Estimates, from a fitted model

Columns: ML-estimated band gap [eV]; ML-estimated bulk modulus [GPa]
Al5CeMoPd3Te4 0.37, 77
Ba2Ga2O5 4.46, 90
CsO8W2Y 4.14, 100
Na3Cu8GeSb3Se15 1.13, 39
Ba3MgOs2O9 1.22, 120
Ge0.78Sn0.22O2 4.26, 230
Ba6Br2O12PtRu2 1.29, 67
MoO6RbTa 3.25, 72
Ca2V2Se7 0.75, 41
ClCs5O4Te 3.77, 20
Mg2SnSe4 1.77, 43
Bi2Se2.8S0.2 0.51, 40
Fe2Mo3O12 2.15, 45
CaGeO9Si3 [P-6c2] 6.82, 140
H3LiO6Te2 4.21, 32
IrO6Y2Zn 1.01, 180
La2SnO5 4.32, 120
In0.15Ga0.85Sb 0.57, 55
BaZr0.9Fe0.1O3 3.04, 150
Gd1.99Nd0.01O2S 4.64, 120
Ga0.98In0.02As0.113Sb0.887 0.64, 58
AsCs3Se3 2.38, 13
Ca2InO6P 4.81, 140
Li2MgGeSe4 2.34, 38
Al0.24In0.76P 1.98, 74
HoK3P2S8 3.14, 21
Sr2PbSe2O2 1.29, 51
Al3KP2S10 3.46, 22
NbS6Sm2Tl 1.40, 50
Sr2ScSb0.97Bi0.03O6 [P21/c] 3.47, 160
CuIn1.66Ga0.34S3.5 1.57, 65
BaRe0.6Mn0.4H9 2.91, 24